## a-Ta0.38Hf0.33Zr0.29O2.19
ML-r²SCAN+rVV10 results
remark: a learned potential made the glass
formation energy per atom: -3.43 eV atom⁻¹

## Co20W65Zr15 amorphous alloy
ML-DFT-r2SCAN results
remark: a learned potential made the glass
formation energy per atom: 0.29 eV atom⁻¹

## amorphous Mn84B16
ML-DFT-r2SCAN results
remark: a learned potential made the glass
formation energy per atom: 0.15 eV atom⁻¹

## amorphous Hf36Si35Al25La4 oxynitride with 16% N
ML-r²SCAN+rVV10 results
remark: a learned potential made the glass
formation energy per atom: -2.99 eV atom⁻¹

## B28Fe68W4 amorphous alloy
ML-DFT-r2SCAN results
remark: a learned potential made the glass
formation energy per atom: 0.02 eV atom⁻¹

## amorphous Hf78Pd22 oxide
ML-r²SCAN+rVV10 results
remark: a learned potential made the glass
formation energy per atom: -3.20 eV atom⁻¹

## a-In22Se19Zr59
ML-r²SCAN+rVV10 results
remark: a learned potential made the glass
formation energy per atom: -0.58 eV atom⁻¹

## amorphous Ge12Se37Te51
ML-r²SCAN+rVV10 results
remark: a learned potential made the glass
formation energy per atom: 0.02 eV atom⁻¹

## a-Ta0.51Bi0.4Zr0.09O2.055
ML-r²SCAN+rVV10 results
remark: a learned potential made the glass
formation energy per atom: -2.55 eV atom⁻¹

## a-Mg0.43Si0.33Ba0.24O1.33
ML-r²SCAN+rVV10 results
remark: a learned potential made the glass
formation energy per atom: -3.10 eV atom⁻¹

## amorphous Sc86Pd14 oxide
ML-r²SCAN+rVV10 results
remark: a learned potential made the glass
formation energy per atom: -3.43 eV atom⁻¹

## a-Al23B6N15Ni56
ML-DFT-r2SCAN results
remark: a learned potential made the glass
formation energy per atom: -0.31 eV atom⁻¹

## B21Co72W7 amorphous alloy
ML-DFT-r2SCAN results
remark: a learned potential made the glass
formation energy per atom: 0.06 eV atom⁻¹

## a-Ga23Ge37S25Se15
ML-r²SCAN+rVV10 results
remark: a learned potential made the glass
formation energy per atom: -0.27 eV atom⁻¹

## a-As46Ge6Sb6Te42
ML-r²SCAN+rVV10 results
remark: a learned potential made the glass
formation energy per atom: 0.10 eV atom⁻¹

## a-Ga9Mg9Se70Te12
ML-r²SCAN+rVV10 results
remark: a learned potential made the glass
formation energy per atom: -0.24 eV atom⁻¹